Properties predicted by machine learning (not first-principles results)

Calculations on Ba4Al2HfTeO12 in C2/m with ML-r2SCAN yield an atomization energy per atom of 5.84 eV atom⁻¹. Calculations on P6/mmm YGa2(10-11) on P-3m1 Ba3MgNb2O9(11-20) with ML-r²SCAN+rVV10 with HSE06 band edges (remark: this method failed a lab check) yield a hole Schottky barrier of 4.01 eV. With ML-r2SCAN, we obtain for Ga2Ni19GePd4 in Pm a solar absorptivity of the opaque material of 30.5 %. With ML-r²SCAN+rVV10, we obtain for CuCoAuSe3 in P4/nmm an atomization energy per atom of 3.66 eV atom⁻¹. With ML-r2SCAN, we obtain for ordered SrBe2Ge0.5Si1.5 in P-4m2 a DOS(EF) of 0.187 per eV per atom. With ML-r²SCAN shifted to the HSE06 gap, we obtain for Cs2WC2O4S5 in Pna21 a n∞ of 2.00. With ML-r²SCAN shifted to the HSE06 gap with spin–orbit coupling, we obtain for ordered Sr0.5Ca0.5Al2O4 in P21 an α at 589 nm (direct transitions only) of 0.0 per μm. Calculations on Er4CdS7 in Cm with ML-r²SCAN+rVV10 and r²SCAN yield a band center of the strongest IR absorption of 177 cm^-1.